crystal  space group  case  functional  result
Bi₄CN (1 0 1) surface  I4/mmm, No. 139  -  an ML model of the study of adsorption in HSE06+D4 (starting from r2SCAN's structures)  energy change on hydrogen adsorption using the HSE06 hybrid functional with Grimme's D4 dispersion -0.06 eV
Lu₄GaTe₃ (1 1 1) surface  P2/c, No. 13  -  ML-DFT (r2SCAN)  E_ads of H₂O (r2SCAN) -0.87 eV
Sn₄Os₃O₁₄ (1 0 0) surface  Cmmm, No. 65  -  an ML model of the study of adsorption in HSE06+D4 (starting from r2SCAN+rVV10's structures)  energy change on sulfur adsorption using the HSE06 hybrid functional with Grimme's D4 dispersion 0.61 eV
Cu₃Ge (1 0 1) surface  I4/mcm, No. 140  -  ML-RPBE  DFT-RPBE adsorption energy E_ads of H -0.11 eV
Li₂CaSe₂ (0001) surface  P3̄m1, No. 164  -  ML-RPBE  DFT-RPBE adsorption energy E_ads of S 0.86 eV
Y₂Ta₅Si₂Pd₄ (1 1 0) surface  Cmmm, No. 65  -  an ML model of the study of adsorption in HSE06 (starting from r2SCAN's structures)  HSE06 adsorption energy of F -2.47 eV
NaHf₃C₄ (0 2 1) surface  Cmmm, No. 65  -  an ML model of the study of adsorption in HSE06+D4 (starting from r2SCAN's structures)  energy change on hydrogen adsorption using the HSE06 hybrid functional with Grimme's D4 dispersion -1.56 eV
Ru₂Sn₅ (0 0 1) surface  C2/c, No. 15  -  ML-RPBE  DFT-RPBE adsorption energy E_ads of C 3.32 eV
BaLaGe₂ (0 1 0) surface  Cmcm, No. 63  -  ML-RPBE  DFT-RPBE adsorption energy E_ads of H -0.19 eV
PdSnSb (1 1 0) surface  F4̄3m, No. 216  -  ML-DFT (r2SCAN)  meta-GGA (r2SCAN) adsorption energy for *N 1.41 eV
KPd6S2  P4/mmm  (100) surface  ML-RPBE  OH adsorption energy (RPBE) 0.29 eV
YZr5P6  C2/m  (31-1) surface  ML-RPBE  DFT-RPBE adsorption energy E_ads of S -0.93 eV
Cu₃Si (101̄0) surface  P6₃/mmc, No. 194  -  ML-RPBE  DFT-RPBE adsorption energy E_ads of H -0.12 eV
MgPdAu5  P4/mmm  (001) surface  ML-RPBE  DFT-RPBE adsorption energy E_ads of O 2.38 eV
Na₂MgZrO₄ (0 1 0) surface  Pc, No. 7  -  an ML model of the study of adsorption in HSE06 (starting from r2SCAN's structures)  HSE06 adsorption energy of N 2.58 eV
Mn3Si  P42/n  (210) surface  ML-RPBE  OOH adsorption energy (RPBE) 2.52 eV
ordered CdSe₁.₅S₀.₅ (1 0 1̄) surface  Pc, No. 7  -  ML-RPBE  DFT-RPBE adsorption energy E_ads of O 1.63 eV
CrWN2  R3m  (0001) surface  an ML model of the study of adsorption in HSE06 (starting from r2SCAN's structures)  HSE06 adsorption energy of O -0.83 eV
Pd5SnSe2  I4/mmm  (411) surface  ML-DFT (r2SCAN)  meta-GGA (r2SCAN) adsorption energy for *H -0.35 eV
CaHf₇C₄N₄ (011̄2) surface  R3m, No. 160  -  ML-RPBE  DFT-RPBE adsorption energy E_ads of C 2.49 eV
Nb₂BC (1 3 1) surface  Cmcm, No. 63  -  ML-DFT (r2SCAN)  meta-GGA (r2SCAN) adsorption energy for *H -0.83 eV
La₆Rh₃Ir (2 1 1̄) surface  P2₁/m, No. 11  -  ML-DFT (r2SCAN)  meta-GGA (r2SCAN) adsorption energy for *C 2.42 eV
LaCo₄Al (1 3 1) surface  Cmmm, No. 65  -  ML-DFT (r2SCAN)  meta-GGA (r2SCAN) adsorption energy for *H -0.84 eV
LiMgS2  P-3m1  (10-12) surface  an ML model of the study of adsorption in HSE06 (starting from r2SCAN's structures)  HSE06 adsorption energy of H 0.20 eV